{"formula": "Hf2Si contact to N-terminated diamond(110)", "xc": "ML-r2SCAN with HSE06 band edges", "remark": "this method failed a lab check", "electron injection barrier [eV]": 2.76}
{"formula": "AgLaNb4O12", "sg": "I4/mmm", "case": "(001) face", "xc": "ML-r2SCAN+rVV10", "E_vac − E_VBM [eV]": 6.52}
{"formula": "Ga8As7P", "sg": "F-43m", "case": "As and Ga on each other's sites, charge: 0", "xc": "ML-r2SCAN+rVV10", "defect formation energy E_form of a closely spaced antisite pair [eV]": 2.68}
{"formula": "RhGeS", "sg": "P21/c", "case": "neutral Ge vacancy, Ge-rich", "xc": "ML-r2SCAN", "formation energy [eV]": 3.09}
{"formula": "MnVO3", "sg": "R-3", "case": "Mn migration by the vacancy mechanism, charge: 1, path: the easiest", "xc": "ML-r2SCAN on a learned potential's paths", "E_mig [eV]": 0.88}
{"formula": "amorphous Ge19Te9Se72 (at.%)", "xc": "an ML model of a learned potential", "mass density [g/cm3]": 4.16}
{"formula": "K3Mg3ScAg2F14", "sg": "Imm2", "xc": "ML-r2SCAN", "remark": "without LO-TO splitting", "highest phonon wavenumber at q = 0 (without LO–TO splitting) [cm-1]": 561}
{"formula": "ErLa2O4Cl", "sg": "P4/mmm", "case": "O_Cl", "xc": "ML-r2SCAN with HSE06 band edges", "remark": "further charges may be stable; 4f levels left out", "acceptor level (0/1-) above E_v [eV]": 1.45}
{"formula": "ScPd contact to AlGaSb2(110)", "xc": "ML-r2SCAN", "interfacial energy per unit area (γ_int) [J/m^2]": 0.15}
{"formula": "Li3GaF6", "sg": "P21/c", "case": "(011) face", "xc": "ML-r2SCAN", "E_vac − E_VBM [eV]": 8.82}
{"formula": "La5Sb4Te", "sg": "Immm", "case": "(110) face", "xc": "ML-RPBE", "DFT-RPBE adsorption energy E_ads of C [eV]": 3.71}
{"formula": "TaAl3 contact to GaN(000-1)", "xc": "ML-r2SCAN", "interfacial energy per unit area (γ_int) [J/m^2]": -0.40}
{"formula": "Li3ScAs2Se6", "sg": "C2/m", "xc": "ML-r2SCAN", "estimated E_g [eV]": 1.53}
{"formula": "Ba0.5Pb0.5Zr0.5Hf0.5O3/KSb0.5Ta0.5O3, strained to LaAl0.5Y0.5O3 (001)", "xc": "an ML model of a dielectric-dependent hybrid with spin–orbit coupling", "remark": "this method failed a lab check", "conduction band step from Ba0.5Pb0.5Zr0.5Hf0.5O3 to KTa0.5Sb0.5O3 [eV]": -0.17}
{"formula": "ordered CdSn0.5Si0.5P2", "sg": "I-4", "xc": "ML-r2SCAN", "remark": "without LO-TO splitting", "highest phonon wavenumber at q = 0 (without LO–TO splitting) [cm-1]": 450}
{"formula": "Co24Ti5", "sg": "I-43m", "case": "(100) face", "xc": "an ML model of the study of adsorption in HSE06+D4 (starting from r2SCAN's structures)", "adsorption energy of oxygen from HSE06 with the D4 dispersion correction [eV]": -1.93}
{"formula": "MgMn(CO3)2", "sg": "R-3", "xc": "ML-r2SCAN", "bulk modulus B_0 [GPa]": 116}
{"formula": "AlAs/In0.0625Ga0.9375As0.75P0.25, strained to GaSb (001)", "xc": "ML-HSE06 with spin–orbit coupling", "remark": "this method failed a lab check", "conduction band step from AlAs to In0.0625Ga0.9375As0.75P0.25 [eV]": -0.45}
{"formula": "Sr2Pt2Sn3", "sg": "C2/m", "xc": "ML-r2SCAN", "estimated E_g [eV]": 0.00}
{"formula": "Cu(111) in contact with Hf-terminated SrHfO3(010)", "xc": "ML-r2SCAN+rVV10 with HSE06 band edges", "electron injection barrier [eV]": 2.58}
{"formula": "Rb2HgGe", "sg": "Cmcm", "case": "(110) face", "xc": "ML-r2SCAN", "E_vac − E_VBM [eV]": 1.90}
{"formula": "Ga0.875Al0.125As/Al0.25In0.75P, strained to GaAs (001)", "xc": "ML-HSE06 with spin–orbit coupling", "remark": "this method failed a lab check", "conduction band step from Al0.125Ga0.875As to In0.75Al0.25P [eV]": 0.12}
{"formula": "Pb44Ca42W10Mo4 glass (at.%)", "xc": "ML-r2SCAN", "remark": "a learned potential made the glass", "energy of formation [eV/atom]": -0.05}
{"formula": "ScNi3Zn2", "sg": "P6/mmm", "xc": "ML-r2SCAN", "ħω_p [eV]": 4.78}
{"formula": "V5Ge3Se", "sg": "P63/mcm", "case": "neutral Se vacancy, Se-rich", "xc": "ML-r2SCAN", "formation energy [eV]": 2.14}
{"formula": "PdSn3Sb2", "sg": "C2/m", "xc": "ML-r2SCAN+rVV10", "ħω_p [eV]": 4.19}
{"formula": "Mg3AgAl3Si2", "sg": "P-62m", "xc": "ML-r2SCAN", "shear elastic modulus [GPa]": 42.7}
{"formula": "β-Al0.75In0.5Ga0.75O3/β-Ga1.25Al0.75O3, strained to β-Al1.5In0.25Ga0.25O3 (010)", "xc": "an ML model of a dielectric-dependent hybrid with spin–orbit coupling", "remark": "this method failed a lab check", "valence band step from β-Al0.75Ga1.25O3 to β-Al0.75In0.5Ga0.75O3 [eV]": 0.08}
{"formula": "NiHfSi2", "sg": "Pmc21", "case": "(010) face", "xc": "ML-r2SCAN", "work function [eV]": 4.48}
{"formula": "W3Pt on a SiO2 substrate", "xc": "ML-r2SCAN", "remark": "a learned potential made the glass", "unrelaxed work of separation [J/m^2]": 1.32}
{"formula": "Ba4Cu4Sn19", "sg": "I-43m", "case": "barium vacancy hopping, path: the easiest", "xc": "ML-r2SCAN+rVV10 on a learned potential's paths", "E_mig [eV]": 1.70}
{"formula": "YIn3 contact to AlAs(001)", "xc": "ML-r2SCAN", "interfacial energy per unit area (γ_int) [J/m^2]": 0.26}